Estimated by a model fitted to DFT

{"compound": "zinc-blende ZnSe", "system": "defect pair of lanthanum on the zinc site and magnesium on the zinc site", "method": "ML-predicted HSE06 hybrid DFT", "binding energy of the complex (p-type limit, EF = Ev, isolated defects minus complex) [eV]": 0.07}
{"compound": "monoclinic ZrO2", "space_group": "P21/c", "system": "defect pair of aluminum on the zirconium site and a nickel interstitial defect", "method": "estimated HSE06 hybrid DFT", "remark": "shallow levels aren't counted", "transition level ε(3+/2+) measured from the VBM [eV]": 0.52}
{"compound": "α-quartz SiO2", "system": "defect pair of arsenic on the silicon site and selenium on the oxygen site", "method": "estimated HSE06 hybrid DFT", "binding energy of the complex (neutral defects, isolated defects minus complex) [eV]": 1.1}
{"compound": "zinc-blende GaAs", "system": "defect pair of selenium on the arsenic site and silicon on the gallium site", "method": "ML-HSE06 hybrid DFT", "binding energy of the complex ((Se_{As}-Si_{Ga})^{2+} from Se_{As}^{+} + Si_{Ga}^{+}, isolated defects minus complex) [eV]": -0.57}
{"compound": "2H-WS2", "space_group": "P63/mmc", "system": "Cl on S's site next to I on S's site", "method": "estimated HSE06 hybrid DFT", "remark": "shallow levels aren't counted", "transition level ε(+/0) measured from the VBM [eV]": 1.42}
{"compound": "wurtzite BeO", "space_group": "P63mc", "system": "antimony hopping between interstitial positions, 5+ charge state", "method": "estimated r2SCAN meta-GGA", "migration barrier [eV]": 4.07}
{"compound": "c-Si", "system": "defect pair of a manganese interstitial defect and a nitrogen interstitial defect", "method": "ML-HSE06 hybrid DFT", "remark": "shallow levels aren't counted", "transition level ε(+/0) measured from the VBM [eV]": 0.6}
{"compound": "2H-MoS2", "system": "defect pair of tin on the molybdenum site and a sodium interstitial defect", "method": "surrogate HSE06 hybrid DFT", "binding energy of the complex ((Sn_{Mo}-Na_{i})^{0} from Sn_{Mo}^{-} + Na_{i}^{+}, isolated defects minus complex) [eV]": 0.49}